Compound & Space group & Case & Functional & Remark & Result \\
\hline
amorphous HfO2-Al2O3 (molar ratio 95.8:4.2) & - & - & ML-r²SCAN & a learned potential made the glass & static k value 18.5 \\
β-Al0.5Ga1.5O3/β-BiGaO3 heterojunction, coherently strained to (−201)-oriented β-Ga2O3 & - & - & an ML model of a dielectric-dependent hybrid + SOC & this method failed a lab check & conduction band lineup (β-BiGaO3 measured from β-Al0.5Ga1.5O3) -0.67 eV \\
amorphous TiO2-BaO-ZrO2 (molar ratio 39:31:30) & - & - & ML-r2SCAN+rVV10 & a learned potential made the glass & energy of formation ΔEf -3.47 eV atom⁻¹ \\
ordered Ge0.5Si0.5S2 & No. 152 & P_{Si} & an ML model of the study of a defect (r2SCAN, against HSE06's band edges, with one trapped carrier's self-interaction removed) & further charges may be stable & formation energy of the defect with the Fermi level at mid-gap, under growth conditions that favour it 0.51 eV \\
(111)-oriented Ba4SiI4 surface & No. 12 & - & ML-r2SCAN+rVV10 & - & ionization potential (IP) 2.98 eV \\
crystalline CoCd–a-HfO2 interface & - & - & ML-r²SCAN & a learned potential made the glass; this method failed a lab check & EWF 4.09 eV \\
MnMgTeO6 & No. 149 & - & ML-r2SCAN+U & - & estimated VBM–CBM gap 2.79 eV \\
InAs (indium arsenide) & No. 216 & As_In–In_As double antisite, charge: 0 & ML-r²SCAN & - & antisite pair formation energy (nearby sites) 2.88 eV \\